Learned estimates of DFT results (not calculations)

We ran ML-DFT (r2SCAN) on amorphous Co65Sr18Nb17 oxide (remark: a learned potential made the glass) and found that its DC dielectric constant is 15.1. When a-(HfO$_2$)$_{0.795}$(Al$_2$O$_3$)$_{0.114}$(In$_2$O$_3$)$_{0.09}$ is calculated with ML-DFT (r2SCAN) (remark: a learned potential made the glass), the DC dielectric constant is 16.9. When a-(WO$_3$)$_{0.62}$(SiO$_2$)$_{0.38}$ is calculated with ML-DFT (r2SCAN) (remark: a learned potential made the glass), the DC dielectric constant is 7.46. We ran ML-DFT (r2SCAN) on amorphous Si74Au18P8 oxynitride with 16% N (remark: a learned potential made the glass) and found that its DC dielectric constant is 5.68. When amorphous Mo oxynitride with 22% N is calculated with ML-DFT (r2SCAN) (remark: a learned potential made the glass), the DC dielectric constant is 18.1. We ran ML-DFT (r2SCAN) on amorphous Zr72Si19Fe9 oxide (remark: a learned potential made the glass) and found that its DC dielectric constant is 18.1. We ran ML-DFT (r2SCAN) on a-(SnO$_2$)$_{0.51}$(MgO)$_{0.49}$ (remark: a learned potential made the glass) and found that its DC dielectric constant is 13.1. When a-Zn$_{19}$Te$_{11}$Se$_{57}$S$_{13}$ (at.%) is calculated with ML-DFT (r2SCAN) (remark: a learned potential made the glass), the DC dielectric constant is 13.1. We ran ML-DFT (r2SCAN) on amorphous As39Sb26In13S22 (remark: a learned potential made the glass) and found that its DC dielectric constant is 28.2. We ran ML-DFT (r2SCAN) on amorphous Nb90Zr10 oxide (remark: a learned potential made the glass) and found that its DC dielectric constant is 24.0. We ran ML-DFT (r2SCAN) on a-GeO$_{1.263}$N$_{0.491}$ (remark: a learned potential made the glass) and found that its DC dielectric constant is 8.1. We ran ML-DFT (r2SCAN) on a-In$_{31}$Te$_{15}$S$_{54}$ (at.%) (remark: a learned potential made the glass) and found that its DC dielectric constant is 19.5.